Note: every value here is a machine-learned estimate of the named method's result; none was calculated or measured. Some random noise has been added.

[ML-estimated HSE06] The defect-pair binding energy (all species neutral, positive for attraction) for monolayer MoTe2 containing Au occupying one Te site and substitutional Si on the Mo site as nearest neighbours is 1.2 eV.
The ML-estimated HSE06 value of the neutral-pair binding energy for TiO2 (P42/mnm) with Zr at an interstitial site sitting right next to interstitial Li is 0.20 eV.
The binding energy (drop in energy from two distant neutral defects to one neutral pair) for a defect pair in zinc-blende InP with substitutional Bi on the P site next to Sc at an interstitial site, according to ML-estimated HSE06, is 0.4 eV.
Note that the ML-estimated HSE06 neutral binding energy (referenced to the two isolated neutral defects, positive if pairing is favoured) for Cl on the O sublattice paired with the Bi_O substitutional defect at nearest-neighbour distance in bixbyite In2O3 is 0.5 eV.
For the segregation energy (minimum dopant energy over interface sites minus its energy within the semiconductor) of Mg at a site normally held by Si at the interface that Si(111) forms with Ca (remark: an idealized interface), ML-estimated r2SCAN yields -1.4 eV.
For Sn on the Si sublattice at an interface site in the NbAu2/Si(001) stack (remark: an idealized interface), the interface segregation energy (lowest-energy interface site minus semiconductor bulk site) expected from ML-estimated r2SCAN is -0.6 eV.
In the case of an extra vanadium atom between lattice sites placed at the Pt2Si-on-Si(110) interface (remark: an idealized interface), the bulk-to-interface transfer energy (dopant energy at the best interface site minus that in the semiconductor) from ML-estimated r2SCAN is about -2.00 eV.
For the Co adatom directly beside an adsorbed Cu atom in monolayer MoTe2, we find the ML-estimated HSE06 pair binding strength (energy by which the neutral pair lies below its separate neutral constituents) to be about 0.81 eV.
